1. Hf6Sc9Co2Ag3Pt15 in P63/m: ML-r2SCAN meta-GGA interconnect figure of merit ρλ 29 ×10⁻¹⁶ Ω m²
2. La₆Ag₂Pd in P3̄m1: ML-r2SCAN meta-GGA D(EF) with spin-orbit interaction 1.0 per eV per atom
3. AgCdGaSe₃ in R3: ML-r2SCAN+rVV10 and r2SCAN max. longitudinal piezo coefficient e 0.2 C/m2
4. titanium dioxide (100) (P4₂/mnm) on monoclinic zinc pyrovanadate (111): ML-r2SCAN+rVV10 with HSE06 band edges CBO (TiO₂ relative to Zn₂V₂O₇) 0.2 eV
5. CuPtAgBi in F-43m: ML-r2SCAN meta-GGA imaginary part of the dielectric constant at a wavelength of 633 nm 24
6. TlSc₄S₃ in P6₃/mmc: ML-r2SCAN+rVV10 Young's modulus E 136 GPa
7. Cs₄Ca₃F₁₀ in Cmce: ML-HSE06 hybrid DFT electronic polarizability 23 Å³ per formula unit
8. CaGa₂HfO₆ in P321: ML-r2SCAN+SOC conduction-band spin-splitting constant α 0.065 eV Å
9. interface between iridium (001) and Mg-terminated cubic perovskite-structured potassium magnesium fluoride (001): ML-r2SCAN+rVV10 (remark: this method failed a lab check) work of adhesion (capped at twice the metal surface energy) 0.6 J m⁻²
10. Sr₄BWO₈ in P2/m: ML-r2SCAN+U electron density-of-states effective mass 2.2 m_e
11. Sr₂Sc₂Be₃Sb₄P₅ in P3: ML-r2SCAN+rVV10 average speed of sound 3.2 km s⁻¹
12. Cs₃TiO₂ in P2₁/m: ML-r2SCAN meta-GGA plasmonic quality factor −ε1/ε2 at 633 nm 0.1